# Machine-learning estimates for possibly hypothetical materials

We ran ML-r2SCAN meta-GGA on SrPd3Rh4O12 [P21] and found that its states at the Fermi level is 0.389 per eV per atom.